Properties predicted by machine learning for possibly hypothetical materials (not first-principles results):

When Hᵢ in ordered CuIn₀.₅Ga₀.₅S₂ (I4̄, tetragonal) (growth conditions most conducive to defect formation) is calculated with ML-r2SCAN with HSE06 band edges (remark: further charges may be stable), the energy of defect formation with the Fermi level at the gap centre is 1.63 eV.
We ran ML-r2SCAN+rVV10 with HSE06 band edges on V_As in B₆As (Cmcm, orthorhombic) (growth conditions most conducive to defect formation) (remark: further charges may be stable) and found that its energy of defect formation with the Fermi level at the gap centre is 4.44 eV.
We ran ML-r2SCAN+rVV10 with HSE06 band edges on V_Ga in Ga₂SiSe (I4̄2d, tetragonal) (growth conditions most conducive to defect formation) (remark: further charges may be stable) and found that its energy of defect formation with the Fermi level at the gap centre is 1.83 eV.
We ran ML-r2SCAN with HSE06 band edges on Li vacancy in Cs2LiAlAs2 (Cmce) (in the growth that favours it most) (remark: further charges may be stable) and found that its energy of defect formation with the Fermi level at the gap centre is 0.03 eV.
When Mn on Sc's site in AlScO3 (Pnma) (in the growth that favours it most) is calculated with ML-r2SCAN with HSE06 band edges (remark: further charges may be stable), the energy of defect formation with the Fermi level at the gap centre is 0.48 eV.
When Au_Hg in HgGa₄As₄Se (R3m, rhombohedral) (growth conditions most conducive to defect formation) is calculated with ML-r2SCAN+rVV10 with HSE06 band edges (remark: further charges may be stable), the energy of defect formation with the Fermi level at the gap centre is 0.71 eV.
When Ca_Ba in Ba₂CaS₃ (Immm, orthorhombic) (growth conditions most conducive to defect formation) is calculated with ML-r2SCAN with HSE06 band edges (remark: further charges may be stable), the energy of defect formation with the Fermi level at the gap centre is 0.13 eV.
We ran an ML model of the study of a defect (r2SCAN, against HSE06's band edges) on interstitial Mg in Al2SiO5 (P-1) (remark: further charges may be stable) and found that its E_f(defect) at E_F = (E_V + E_C)/2 for the most favorable chemical potentials is 2.93 eV.
We ran ML-r2SCAN+rVV10 with HSE06 band edges on B vacancy in Cs5BTe2Se3 (P4/n) (in the growth that favours it most) (remark: further charges may be stable) and found that its energy of defect formation with the Fermi level at the gap centre is 0.82 eV.
When Hᵢ in Cd₃TeI₄ (I4̄m2, tetragonal) is calculated with an ML model of the study of a defect (r2SCAN+rVV10, against HSE06's band edges) (remark: further charges may be stable), the E_f(defect) at E_F = (E_V + E_C)/2 for the most favorable chemical potentials is 1.85 eV.
We ran ML-r2SCAN+rVV10 with HSE06 band edges on P on As's site in Sr3As4 (Fdd2) (in the growth that favours it most) (remark: further charges may be stable) and found that its energy of defect formation with the Fermi level at the gap centre is 0.11 eV.
When P_O in La₄Si₂O₇Se₃ (I4₁/amd, tetragonal) (growth conditions most conducive to defect formation) is calculated with ML-r2SCAN with HSE06 band edges (remark: further charges may be stable), the energy of defect formation with the Fermi level at the gap centre is 2.62 eV.
When Tl_Ba in BaMgUNiS₄ (P2₁, monoclinic) (growth conditions most conducive to defect formation) is calculated with ML-r2SCAN with HSE06 band edges (remark: further charges may be stable), the energy of defect formation with the Fermi level at the gap centre is 0.14 eV.
We ran an ML model of the study of a defect (r2SCAN+rVV10, against HSE06's band edges, with one trapped carrier's self-interaction removed) on Fe on Ni's site in NiZn2Se3 (Cc) (remark: further charges may be stable) and found that its E_f(defect) at E_F = (E_V + E_C)/2 for the most favorable chemical potentials is 0.40 eV.
We ran an ML model of the study of a defect (r2SCAN+rVV10, against HSE06's band edges) on Zn_Se in Mn₃Cr₂Se₅ (Amm2, orthorhombic) (remark: further charges may be stable) and found that its E_f(defect) at E_F = (E_V + E_C)/2 for the most favorable chemical potentials is 2.66 eV.
We ran ML-r2SCAN with HSE06 band edges on Cl_O in LaTaO₄ (P2₁/c, monoclinic) (growth conditions most conducive to defect formation) (remark: further charges may be stable) and found that its energy of defect formation with the Fermi level at the gap centre is 0.29 eV.
When interstitial Cd in BaCd2S3 (Ama2) (in the growth that favours it most) is calculated with ML-r2SCAN+rVV10 with HSE06 band edges (remark: further charges may be stable), the energy of defect formation with the Fermi level at the gap centre is 0.85 eV.
We ran ML-r2SCAN+rVV10 with HSE06 band edges on P_S in RbYS₂ (R3̄m, rhombohedral) (growth conditions most conducive to defect formation) (remark: further charges may be stable) and found that its energy of defect formation with the Fermi level at the gap centre is 1.38 eV.
We ran ML-r2SCAN with HSE06 band edges on As_Ge in Sr₃GeO₅ (P4/ncc, tetragonal) (growth conditions most conducive to defect formation) (remark: further charges may be stable) and found that its energy of defect formation with the Fermi level at the gap centre is 0.03 eV.
We ran ML-r2SCAN with HSE06 band edges on Al_O in ScVO₂(SeO₃)₂ (P2₁/c, monoclinic) (growth conditions most conducive to defect formation) (remark: further charges may be stable) and found that its energy of defect formation with the Fermi level at the gap centre is 5.15 eV.
When Hᵢ in CsPrH₄ (Pnma, orthorhombic) (growth conditions most conducive to defect formation) is calculated with ML-r2SCAN with HSE06 band edges (remark: further charges may be stable), the energy of defect formation with the Fermi level at the gap centre is 0.51 eV.
We ran ML-r2SCAN with HSE06 band edges on P_N in SrSi₆N₈ (Imm2, orthorhombic) (growth conditions most conducive to defect formation) (remark: further charges may be stable) and found that its energy of defect formation with the Fermi level at the gap centre is 1.72 eV.
When interstitial O in Bi2O2Te (C2/c) (in the growth that favours it most) is calculated with ML-r2SCAN+rVV10 with HSE06 band edges (remark: further charges may be stable), the energy of defect formation with the Fermi level at the gap centre is 0.75 eV.
When Ti on Sb's site in Sb2S3 (C2/m) (in the growth that favours it most) is calculated with ML-r2SCAN+rVV10 with HSE06 band edges (remark: further charges may be stable), the energy of defect formation with the Fermi level at the gap centre is 0.91 eV.
When Cl_S in Ga₂TeS₄ (I4/m, tetragonal) (growth conditions most conducive to defect formation) is calculated with ML-r2SCAN+rVV10 with HSE06 band edges (remark: further charges may be stable), the energy of defect formation with the Fermi level at the gap centre is 1.40 eV.
We ran ML-r2SCAN+rVV10 with HSE06 band edges on N_Te in Al₄GeSb₂Te (I4̄2m, tetragonal) (growth conditions most conducive to defect formation) (remark: further charges may be stable) and found that its energy of defect formation with the Fermi level at the gap centre is 2.73 eV.
We ran an ML model of the study of a defect (r2SCAN, against HSE06's band edges, with one trapped carrier's self-interaction removed) on Hᵢ in LiNbO₃ (R3c, rhombohedral) (remark: further charges may be stable) and found that its E_f(defect) at E_F = (E_V + E_C)/2 for the most favorable chemical potentials is -0.13 eV.
We ran an ML model of the study of a defect (r2SCAN, against HSE06's band edges) on Ti_Cu in Cu₂GeTeS₂ (Imm2, orthorhombic) (remark: further charges may be stable) and found that its E_f(defect) at E_F = (E_V + E_C)/2 for the most favorable chemical potentials is 2.31 eV.
We ran ML-r2SCAN+rVV10 with HSE06 band edges on Sr_Hg in HgSe (P3₂21, trigonal) (growth conditions most conducive to defect formation) (remark: further charges may be stable) and found that its energy of defect formation with the Fermi level at the gap centre is 0.84 eV.
When Pb_Te in K₃YAc₂Te₆ (C2/m, monoclinic) (growth conditions most conducive to defect formation) is calculated with ML-r2SCAN+rVV10 with HSE06 band edges (remark: further charges may be stable), the energy of defect formation with the Fermi level at the gap centre is 2.25 eV.
We ran ML-r2SCAN with HSE06 band edges on O_S in AgSbSeS (Pnma, orthorhombic) (growth conditions most conducive to defect formation) (remark: further charges may be stable) and found that its energy of defect formation with the Fermi level at the gap centre is 0.83 eV.
We ran ML-r2SCAN with HSE06 band edges on Ga_Sb in Hf₂Pd₂AlSb (I4̄2d, tetragonal) (growth conditions most conducive to defect formation) (remark: further charges may be stable) and found that its energy of defect formation with the Fermi level at the gap centre is 1.46 eV.